Formula, Method, Remark, Formation energy [eV atom⁻¹]
amorphous In0.47Sn0.38Zr0.15O1.765, ML-r²SCAN+rVV10, a learned potential made the glass, -2.07